Machine-learning estimates, not calculations

When a pair made of interstitial O and Mg replacing Hf (O_i–Mg_Hf) in ferroelectric orthorhombic hafnium dioxide is calculated with estimated HSE06, the binding energy (positive if they attract) (Mg_Hf(0) + O_i(+1) → Mg_Hf–O_i(+1)) is 1.76 eV.